Calculated results with some random noise added

| Formula | Space group | System | Functional | Remark | Result |
|---|---|---|---|---|---|
| c-BN | - | Si atom occupying a B lattice site paired with the N vacancy | approximate HSE | - | transition level above valence band (+2/+1) 2.79 eV |
| alpha-Al₂O₃ | - | C atom occupying an Al lattice site | approximate HSE | - | transition level above valence band (0/-1) 5.49 eV |
| zinc-blende InP | - | C atom occupying a P lattice site paired with a Cd atom occupying an In lattice site | approximate HSE | C_P–Cd_In can rearrange into a lower defect | transition level above valence band (-1/-2) 0.4 eV |
| 4H-SiC | P6₃mc | C-on-Si antisite defect paired with a Sc atom occupying a Si lattice site | approximate HSE | - | transition level above valence band (0/-1) 1.04 eV |
| hexagonal GaN | - | C atom occupying a N lattice site paired with a Ca atom occupying a Ga lattice site | approximate HSE | - | transition level above valence band (-1/-2) 2.83 eV |
| beta-Ga₂O₃ | C2/m | In atom occupying a Ga lattice site paired with a Li atom occupying a Ga lattice site | approximate HSE | - | transition level above valence band (0/-1) 1.01 eV |
| C | Fd3̄m | B at a substitutional site paired with O at a substitutional site | approximate HSE | - | transition level above valence band (+1/0) 0.79 eV |
| monoclinic HfO2 | P21/c | F on O's site next to interstitial N | approximate HSE | F_O–N_i(-2) can rearrange into a lower defect; F_O–N_i can rearrange into a lower defect | transition level above valence band (0/-2) 3.82 eV |
| c-In₂O₃ | - | In vacancy paired with a F interstitial | approximate HSE | v_In–F_i(0) can rearrange into a lower defect; the host may rearrange around v_In–F_i(0); v_In–F_i(-2) can rearrange into a lower defect; the host may rearrange around v_In–F_i(-2); v_In–F_i can rearrange into a lower defect | transition level above valence band (0/-2) 1.85 eV |
| wurtzite ZnO | P63mc | vacancy of O next to a vacancy of O | approximate HSE | v_O–v_O(+4) may not be converged | transition level above valence band (+4/+2) 0.69 eV |
| α-quartz SiO₂ | P3₂21 | Hf atom occupying a Si lattice site paired with a S atom occupying an O lattice site | approximate HSE | some electrons of Hf_Si–S_O(-2) may be the host's own; the host may rearrange around Hf_Si–S_O(-2) | transition level above valence band (0/-2) 6.75 eV |
| wurtzite AlN | P6₃mc | Ge atom occupying an Al lattice site paired with a N interstitial | approximate HSE | - | transition level above valence band (0/-2) 4.85 eV |
| rutile GeO₂ | - | Si atom occupying a Ge lattice site paired with the Ge vacancy | approximate HSE | the host may rearrange around Si_Ge–v_Ge(0); Si_Ge–v_Ge can rearrange into a lower defect | transition level above valence band (0/-2) 1.65 eV |
| m-ZrO₂ | - | Ga atom occupying a Zr lattice site paired with a Mg atom occupying a Zr lattice site | approximate HSE | the host may rearrange around Ga_Zr–Mg_Zr(-1) | transition level above valence band (-1/-3) 2.12 eV |
| rhombohedral LaAlO₃ | R3̄c | Hf atom occupying an Al lattice site paired with the La vacancy | approximate HSE | the host may rearrange around Hf_Al–v_La(+2); a lower state of Hf_Al–v_La(+2) may be missing; the host may rearrange around Hf_Al–v_La(0) | transition level above valence band (+2/0) 0.46 eV |
| diamond-cubic Ge | Fd3̄m | S at a substitutional site | approximate HSE | - | transition level above valence band (+2/+1) 0.26 eV |